Properties predicted by machine learning

We ran ML-r2SCAN with hybrid band edges on a-Ho0.9Sr0.1O1.45 on top of GaN (remark: a learned potential made the glass; this method failed a lab check; 4f levels left out) and found that its electron barrier is 1.4 eV.